Sb(0001) on NaTaO3(010) (orthorhombic perovskite structure) was studied in ML-r2SCAN+rVV10 (remark: this method failed a lab check), where its work of interfacial separation per unit area equals 0.28 J/m^2.

SiGe covered by a-Sm0.9Al0.1O1.09N0.27 was studied in ML-r2SCAN with hybrid band edges (remark: a learned potential made the glass; this method failed a lab check; 4f levels left out), where its CBO (Sm0.9Al0.1O1.09N0.27 minus SiGe) equals 1.52 eV.

Within ML-DFT-r2SCAN, amorphous SiO2/HfO2 with an oxide layer of 50% Mo and 50% In (remark: a learned potential made the glass; this method failed a lab check; the HfO2 is largely crystalline) is found to have a ΔVt of -0.194 V.

Bi2GeS4 (space group Fd-3m, no. 227) was studied in ML-r2SCAN+rVV10, where its bulk modulus equals 56 GPa.

amorphous Sn44In41Sb15 oxide was studied in ML-r2SCAN+rVV10 (remark: a learned potential made the glass), where its Young's modulus equals 115 GPa.

Yb3Zn3In2Ga2O12 (space group I-4m2, no. 119) was studied in ML-DFT-r2SCAN, where its formation enthalpy equals -2.26 eV/atom.

Within ML-r2SCAN+rVV10, non-crystalline GeAlBOx (Ge:Al:B = 48:40:12) (remark: a learned potential made the glass) is found to have a Young's modulus of 80 GPa.

Within ML-DFT-HSE06, PtPo7O16 (space group C2, no. 5) is found to have a predicted bandgap energy of 3.00 eV.

Within ML-r2SCAN with HSE06 band edges, interstitial H in TiGeO4 (space group Cmmm) (remark: further charges may be stable) is found to have a (0/+1) charge transition level above the VBM of 2.87 eV.

LiNbS2 (space group P63/mmc) was studied in ML-HSE06 with spin-orbit coupling, where its predicted bandgap energy equals 1.08 eV.

Within ML-HSE06 on a learned potential's paths, O vacancy diffusion in Lu2MgTa2Ga2O12 (space group P21/c, no. 14) (ion charge: -2, path: the easiest) is found to have a diffusion energy barrier of 0.97 eV.

LiAs3PbO10 (space group R3, no. 146) was studied in ML-DFT-r2SCAN, where its total (electronic + ionic) dielectric constant equals 10.7.

The (001) surface of TlCrMo2O8 (space group Pnma) was studied in ML-DFT-r2SCAN, where its ionization potential equals 6.23 eV.

an Ir(001)/Ti-terminated CaTiO3(010) stack was studied in ML-r2SCAN+rVV10 with HSE06 band edges, where its n-SBH equals 0.92 eV.

a crystalline YZrN2 electrode on a-ZrO2 was studied in ML-DFT-r2SCAN (remark: a learned potential made the glass; this method failed a lab check), where its eWF equals 3.41 eV.

Within ML-DFT-r2SCAN, (Mg,Rh)O_x-inserted amorphous SiO2/HfO2 (inserted cations: 75% Mg, 25% Rh) (remark: a learned potential made the glass; this method failed a lab check; the HfO2 is largely crystalline) is found to have a ΔVt of -0.477 V.